Within ML-r2SCAN+rVV10, CsBiSe (cesium bismuth selenide) [Pmn2₁, No. 31] (temperature: 300 K) is found to have a phonon frequency below which 90% of the heat is carried of 74.1 cm⁻¹. Within ML-r2SCAN, K₃NbO₄Se₅Zn₅ [C2, No. 5] (temperature: 300 K) is found to have a phonon frequency below which 90% of the heat is carried of 108 cm⁻¹. Within ML-r2SCAN+U+rVV10, CsNiCl3 [C2/m] (at 300 K) is found to have a phonon frequency below which 90% of the heat is carried of 138 cm⁻¹. La₇U₇O₃₀ (lanthanum uranium oxide) [R3̄, No. 148] (temperature: 300 K) was studied in ML-r2SCAN+U, where its phonon frequency below which 90% of the heat is carried equals 159 cm⁻¹. Within ML-r2SCAN, Hg2V(BO3)2Cl [P21/m] (at 300 K) is found to have a phonon frequency below which 90% of the heat is carried of 422 cm⁻¹. LiSn2IBr4 [C2/m] (at 300 K) was studied in ML-r2SCAN+rVV10, where its phonon frequency below which 90% of the heat is carried equals 107 cm⁻¹. MnNbWO₆ (manganese niobium tungsten oxide) [P4₂nm, No. 102] (temperature: 300 K) was studied in ML-r2SCAN+U, where its phonon frequency below which 90% of the heat is carried equals 212 cm⁻¹. Within ML-r2SCAN, AsGeMgP [Cc, No. 9] (temperature: 300 K) is found to have a phonon frequency below which 90% of the heat is carried of 115 cm⁻¹. Gd₂O₆Se [Ccce, No. 68] (temperature: 300 K) was studied in ML-r2SCAN, where its phonon frequency below which 90% of the heat is carried equals 269 cm⁻¹. Within ML-r2SCAN+U, RbNa₂VO₄ (rubidium sodium vanadium oxide) [P2₁/m, No. 11] (temperature: 300 K) is found to have a phonon frequency below which 90% of the heat is carried of 200 cm⁻¹. Within ML-r2SCAN, Li₃Sb (lithium antimonide) [P6₃/mmc, No. 194] (temperature: 300 K) is found to have a phonon frequency below which 90% of the heat is carried of 101 cm⁻¹. Al₈CaNiO₁₆Sr₂ [P2₁/c, No. 14] (temperature: 300 K) was studied in ML-r2SCAN, where its phonon frequency below which 90% of the heat is carried equals 367 cm⁻¹. Within ML-r2SCAN+rVV10, SrPdS₂ (strontium palladium sulfide) [Cmcm, No. 63] (temperature: 300 K) is found to have a phonon frequency below which 90% of the heat is carried of 150 cm⁻¹. Ba₃Al₂N₄ (barium aluminum nitride) [Pnna, No. 52] (temperature: 300 K) was studied in ML-r2SCAN, where its phonon frequency below which 90% of the heat is carried equals 419 cm⁻¹. Ba₂LiAgSb₂ (barium lithium silver antimonide) [P2₁2₁2, No. 18] (temperature: 300 K) was studied in ML-r2SCAN+rVV10, where its phonon frequency below which 90% of the heat is carried equals 74.1 cm⁻¹. Within ML-r2SCAN+rVV10, BaCaZnSb₂ (barium calcium zinc antimonide) [Cmc2₁, No. 36] (temperature: 300 K) is found to have a phonon frequency below which 90% of the heat is carried of 106 cm⁻¹. HgAl₂S₄ (mercury aluminum sulfide) [I4̄, No. 82] (temperature: 300 K) was studied in ML-r2SCAN+rVV10, where its phonon frequency below which 90% of the heat is carried equals 133 cm⁻¹. Within ML-r2SCAN+rVV10, TlBiS₂ (thallium bismuth sulfide) [R3̄m, No. 166] (temperature: 300 K) is found to have a phonon frequency below which 90% of the heat is carried of 142 cm⁻¹. Cr₂H₂O₅S₅Y₂ [Cc, No. 9] (temperature: 300 K) was studied in ML-r2SCAN, where its phonon frequency below which 90% of the heat is carried equals 158 cm⁻¹. K5Tb4Si4O16F [I-4] (at 300 K) was studied in ML-r2SCAN, where its phonon frequency below which 90% of the heat is carried equals 140 cm⁻¹. Ga7TcSi8O28 [P2] (at 300 K) was studied in ML-r2SCAN, where its phonon frequency below which 90% of the heat is carried equals 184 cm⁻¹. Within ML-r2SCAN, Ba₂Ge₃O₁₈Si₆Sr [C2/m, No. 12] (temperature: 300 K) is found to have a phonon frequency below which 90% of the heat is carried of 206 cm⁻¹. Within ML-r2SCAN, CaZnCr₄S₈ (calcium zinc chromium sulfide) [F4̄3m, No. 216] (temperature: 300 K) is found to have a phonon frequency below which 90% of the heat is carried of 155 cm⁻¹. Within ML-r2SCAN+rVV10, AgErTe₂ (silver erbium telluride) [R3̄m, No. 166] (temperature: 300 K) is found to have a phonon frequency below which 90% of the heat is carried of 102 cm⁻¹.